# A fitted model's guesses

When the In0.5625Ga0.4375P0.25Sb0.75/Cd0.0625Mg0.9375S0.5Te0.5 heterojunction, coherently strained to (110)-oriented GaSb is calculated with ML-HSE06 + spin-orbit coupling (remark: this method failed a lab check), the band offset CBM(Cd0.0625Mg0.9375S0.5Te0.5) − CBM(In0.5625Ga0.4375P0.25Sb0.75) is 0.74 eV.
We ran ML-r2SCAN meta-GGA on LiLaMg2 (space group P42/mmc) and found that its Drude plasma energy ħΩ_p is 3.00 eV.